Machine-learning estimates:

| Compound | Symmetry | System | Method | Remark | (-/0) charge transition level above the VBM [eV] |
|---|---|---|---|---|---|
| AgAl3P2Se2 | P-4m2 | P antisite on the Se site (P_Se) | ML-r²SCAN with HSE06 band edges | further charges may be stable | 1.04 |
| Ca4H5N | Immm | N vacancy (V_N) | ML-r²SCAN+rVV10 with HSE06 band edges | further charges may be stable | 3.03 |
| AlBa3Sb3 | Cmce | Sb antisite on the Al site (Sb_Al) | ML-DD-RSH-CAM | further charges may be stable | 0.94 |
| AlCdLaO4 | Ccc2 | Al antisite on the La site (Al_La) | ML-DD-RSH-CAM | further charges may be stable | 5.14 |
| Ca2O8P2Sr | P21/c | N substitutional on O (N_O) | ML-r²SCAN with HSE06 band edges | further charges may be stable | 2.76 |
| Ga3AlP4 | P-43m | interstitial P | ML-r²SCAN with HSE06 band edges | further charges may be stable | 1.35 |
| GeK2Se3 | Cc | Se antisite on the Ge site (Se_Ge) | ML-r²SCAN with HSE06 band edges | further charges may be stable | 1.71 |
| Au2O4Sr | I41/a | C substitutional on O (C_O) | ML-DD-RSH-CAM | further charges may be stable | 2.94 |